a-S59Sb27Se14 / ML-r2SCAN (remark: a learned potential made the glass) / static dielectric constant: 16.0
amorphous Sn65Zn25Hf10 oxide / ML-r2SCAN (remark: a learned potential made the glass) / static dielectric constant: 15.2